Estimated by a model fitted to DFT

compound, symmetry, case, functional, result
SiC, P63mc, "tin hopping via vacancies, 4H, on C's site, paired with a vacancy of C, charge -1", estimated r2SCAN, migration energy 5.04 eV
monoclinic HfO2, -, N on O moving with a neighbouring V_O in the +1 charge state, ML-predicted HSE06, migration energy 2.36 eV
Al2O3, -, "0 state of the Mo interstitial, corundum", estimated r2SCAN, energy barrier for diffusion (excluding formation) 2.47 eV